At the ML model of an optimally tuned hybrid with spin-orbit coupling level, AuBiO2 (space group P2_1) shows an estimated E_g of 2.27 eV.

According to ML-DD-r2SCANH with spin-orbit coupling, Ga2Ca6As2Se5 (space group R3m) has an estimated E_g of 1.30 eV.

According to ML-HSE06, ordered Sn0.75Ge0.25Cl2 (space group Pc) has an estimated E_g of 3.91 eV.

At the ML-HSE06 level, Al72BiO72N23 (space group P3m1) shows an estimated E_g of 2.89 eV.

At the ML-HSE06 level, Hf21Zr11PC31 (space group Pm-3m) shows an estimated E_g of 0.00 eV.

According to an ML model of an optimally tuned hybrid, LuNaSi2O6 (space group C2/c) has an estimated E_g of 8.43 eV.

At the ML-HSE06 level, IrIn2N (space group P4/mmm) shows an estimated E_g of 0.00 eV.

At the ML-HSE06 level, BiNi4Si (space group P4/mmm) shows an estimated E_g of 0.00 eV.

According to an ML model of an optimally tuned hybrid with spin-orbit coupling, PdSrGeSe2S2 (space group P4/nbm) has an estimated E_g of 2.36 eV.

At the ML-HSE06 level, KAlNbV3O12 (space group R3c) shows an estimated E_g of 4.16 eV.

At the ML-DD-r2SCANH with spin-orbit coupling level, TiTeO4 (space group Pnna) shows an estimated E_g of 4.17 eV.

At the ML-HSE06 level, AlMoTe4 (space group Pm) shows an estimated E_g of 0.19 eV.

According to ML-HSE06, Cd5As3O12Cl (space group P6_3/m) has an estimated E_g of 3.32 eV.

At the ML-HSE06 level, EuICl (space group R-3) shows an estimated E_g of 3.25 eV.

At the ML-HSE06 level, Sn4BSe5 (space group R3m) shows an estimated E_g of 0.00 eV.

At the ML-HSE06 level, Tl6RbKPo4O12 (space group P-1) shows an estimated E_g of 2.70 eV.

According to ML-HSE06, Cu4PdS4 (space group I-42m) has an estimated E_g of 0.00 eV.

At the ML-HSE06 level, AuIn8Ba4P7 (space group P2_12_12_1) shows an estimated E_g of 0.91 eV.

At the ML-HSE06 level, CrP2GeO10 (space group P-4) shows an estimated E_g of 2.82 eV.

At the ML-G0W0 with spin-orbit coupling level, Si2TeS5 (space group P1) shows an estimated E_g of 2.60 eV.

At the ML-HSE06+D3 level, Nb3Si5As (space group C2) shows an estimated E_g of 0.00 eV.

According to ML-HSE06, V5Te4 (space group I4/m) has an estimated E_g of 0.06 eV.

At the ML-DD-r2SCANH with spin-orbit coupling level, RbLiV6Ga3Mo3O20 (space group P21) shows an estimated E_g of 2.07 eV.

According to ML-HSE06 with spin-orbit coupling, Ag2B9S9Cl11 (space group P2_1/m) has an estimated E_g of 3.80 eV.